Surrogate-model predictions for materials that may not exist (not simulated directly).

Task: estimate the ML-DFT-r2SCAN result for monoclinic Ti₆TaAl₃ [P2₁/m].
Answer: C66 68.1 GPa

Q: What does ML-r2SCAN shifted to the HSE06 gap give for triclinic Ba₆HfZr₂F₂₄ [P-1]?
A: The direct absorption edge (α = 10 μm⁻¹) is 9.02 eV.